Approximate values: calculated results with some random noise added.

For the ZnSe₀.₇₅S₀.₂₅/Zn₀.₈₇₅Cd₀.₁₂₅S₀.₀₆₂₅Se₀.₉₃₇₅ heterojunction, strained to GaAs (110), the hole barrier from the first layer into the second at the approximate HSE06 + SOC level of theory is about -0.23 eV.
For tetragonal PZT 50/50 (110) [perovskite (100)]/tetragonal lead titanate (100), approximate r²SCAN+rVV10 with HSE06 band edges gives the conduction offset (film less substrate) as about 0.52 eV.
With exchange and correlation described by approximate r2SCAN meta-GGA, the unrelaxed work of separation for a scandium gate on amorphous silica (remark: a learned potential made the glass) is 3.71 J/m².
The approximate r2SCAN meta-GGA functional places the transition level above valence band (-2/-3) for a complex of a vacant oxygen site and a vacant yttrium site in cubic yttrium sesquioxide at 5.17 eV.
In the case of a complex of chlorine incorporated on the oxygen sublattice and gallium incorporated on the aluminum sublattice in sapphire (aluminum(III) oxide), the lowest energy found relative to the nearest pair (charge +1, 3.86 Å apart) from approximate r2SCAN meta-GGA is about 0.34 eV.
Within the approximate r2SCAN meta-GGA approximation, the free energy of segregation to grain boundaries for the Mo(K) alloy at 400 K takes the value about -2.3 eV.
Question: For migration of the calcium interstitial in gallium monoarsenide (F4̄3m, zinc-blende, 2+ charge state), what is the migration barrier (in all three dimensions) in approximate r2SCAN meta-GGA? Answer: about 1.16 eV.
For monolayer phosphorene/rhenium(0001) (remark: the sheet didn't stay whole; this method failed a lab check: a barrier's change between two contacts, against spectra), the electron barrier at the approximate r²SCAN+rVV10 with HSE06 band edges level of theory is 0.38 eV.
This section concerns a largely disordered IrLu gate on amorphous hafnium oxide, interfacial oxygen 2 nm⁻² (remark: a learned potential made the glass), whose unrelaxed work of separation in approximate r2SCAN meta-GGA is 4.70 J/m².
When monolayer lead iodide/AuIn₂(111) is treated with approximate r²SCAN+rVV10, the unrelaxed work of separation is 0.36 J/m².
In this work, the binding energy (positive if they attract) (C_Al(+1) + v_O(+2) → C_Al–v_O(+3)) for a complex of carbon incorporated on the aluminum sublattice and a vacant oxygen site in alpha-aluminum(III) oxide (remark: C_Al–v_O(+3) may not be converged; C_Al–v_O can rearrange into a lower defect) at the approximate r2SCAN meta-GGA level is about 0.37 eV.
The predicted shift of the electron barrier for Si₀.₅Ge₀.₅ contacted by amorphous Ti₀.₅₀(Si,Ge)0.50 with antimony substituted for germanium at site 5 of the film (adjacent to 2 Ti, 2 Ge and 2 Si, wide sample 9), using approximate r²SCAN (VASP, relaxed), is -0.1 eV.
The approximate PBE0 data give the transition level above valence band (0/-2) for N on O's site next to interstitial Li in alpha-quartz SiO2 (P3221) (remark: the host may rearrange around N_O–Li_i(-2); some electrons of N_O–Li_i(-2) may be the host's own) as 8.54 eV.
Note on the gallium–vacancy pair moving on the carbon sublattice in carbon (Fd3̄m, diamond-cubic, 2- charge state, unpaired electrons: 1) (remark: r2SCAN's barrier changed by -0.39 eV from the smaller supercell to the larger, so it may not be converged in the cell's size): top of the highest hop in which the guest moves with approximate HSE06 hybrid DFT is 8.5 eV.
The predicted work of separation for cubic cobalt disilicide (110)/cubic gallium phosphide (110) (remark: this method failed a lab check: work of separation), using approximate r²SCAN+rVV10, is about 1.83 J/m².
The transition level above valence band (0/-2) that approximate HSE06 hybrid DFT assigns to C on N's site next to interstitial H in h-BN (P63/mmc) (remark: C_N–H_i(-2) is lower with its parts further apart) is about 4.80 eV.
System: HfSe3 on PtSe2 (remark: this method failed a lab check: barrier for holes); functional: approximate r²SCAN+rVV10 with HSE06 band edges; hole barrier from the lower sheet into the upper: about -0.11 eV.
The approximate r2SCAN meta-GGA value of the free energy of segregation to grain boundaries for the Co(K) alloy at 400 K is -2.83 eV.
